Machine-learning estimates, not calculations

When Ge substituting for C and a single Be atom replacing C on neighbouring sites in 4H-SiC is calculated with surrogate HSE06 (remark: shallow levels aren't counted), the transition level above valence band (-1/-2) is 1.98 eV.